A fitted model's guesses for materials that may not exist (not first-principles results):

Within ML-DFT-r2SCAN, RuGe32Si31 (space group P-43m) is found to have a modulus of elasticity in shear of 58 GPa. Within ML-r2SCAN+rVV10, BL VNi2Te3 (remark: this method failed a lab check) is found to have a work of separation W_sep of 0.357 J m-2. Within an ML model of the study of adsorption in HSE06 (starting from r2SCAN's structures), the (11-20) surface of In5Ni2Ru3 (space group R-3m) is found to have a CH3 adsorption energy (HSE06) of 0.60 eV. amorphous Zn34Hf27S20Si19 oxide was studied in ML-r2SCAN+rVV10 (remark: a learned potential made the glass), where its E_form equals -2.65 eV per atom. Within ML-r2SCAN+rVV10, ordered ScSe0.2S0.8 (space group R-3m) is found to have an E_form of -2.09 eV per atom. Ba4Mn2O7 (space group R-3m) was studied in ML-DFT-r2SCAN, where its predicted VBM–CBM gap equals 1.88 eV. Hg3Ca (space group P6_3/mmc) was studied in ML-r2SCAN+rVV10, where its E_form equals -0.44 eV per atom. GaKSb4 (space group Pnma) was studied in ML-DFT-r2SCAN, where its isotropic average of the lattice thermal conductivity tensor at 300 K without isotopic disorder (phonon Boltzmann equation, r2SCAN meta-GGA) equals 1.57 W/m-K. Within ML-r2SCAN+rVV10 with HSE06 band edges, NdZn (100) on Lu2Ti2O7 (100) (remark: this method failed a lab check; 4f levels left out) is found to have a φBn of 0.37 eV. Within ML-r2SCAN+U, Mo2O2BrCl5 (space group P2_1) is found to have a mh* of 13.0 m0. β-Al0.25Ga1.75O3/β-Ga2O3 on β-Al1.25Ga0.75O3(001) was studied in an ML model of a dielectric-dependent hybrid+SOC (remark: this method failed a lab check), where its conduction-band offset (β-Ga2O3 minus β-Al0.25Ga1.75O3) equals -0.22 eV. Within ML-DFT-HSE06, SnLuSbO6 (space group P312) is found to have a high-frequency dielectric constant of 3.62. a-SiO2/(Yb,Mg)Ox/a-HfO2 (Yb:Mg = 75:25 in the interlayer) was studied in ML-DFT-r2SCAN (remark: a learned potential made the glass; this method failed a lab check; the HfO2 is largely crystalline), where its ΔVT equals -0.289 V. Within ML-r2SCAN+U, Zr2TaLiO6 (space group Cmc2_1) is found to have an E_form of -3.19 eV per atom. Within ML-r2SCAN+rVV10, UK2Se3 (space group P2_1) is found to have a predicted VBM–CBM gap of 0.54 eV. Within ML-DFT-r2SCAN, a dilute Mn solute in Mo (space group Im-3m) is found to have a heat of solution ΔH_sol from the pure element of 0.24 eV.